Output of a DFT surrogate for materials that may not exist:

FeCoSiPPd4 (P1) by ML-r²SCAN → log moment slope with log volume 0.67
Mg2TeO (R3m) by ML-r2SCAN+rVV10 → formation energy with spin-orbit coupling -1.73 eV/atom
Ca2ScZn9 (R-3m, #166) by ML-r²SCAN → interband ε2 (5 eV) 5.69
Sc2Ti3V (R-3m, #166) by ML-r²SCAN → elastic constant (C44) 29.6 GPa
Hf2MoO7 (P2_1/m, #11) by ML-r2SCAN and r2SCAN+rVV10 → refractive index 2.19
FeZrO3 (Pnma, #62) by ML-PBEsol+U → ionic permittivity 26.8
Mg2Mn2Ni3Sb7W10 (R3, #146) by ML-r²SCAN → largest atomic moment 3.39 μB
Ca2ZnIn5 (P4/mmm) by ML-r²SCAN → Young's modulus 67 GPa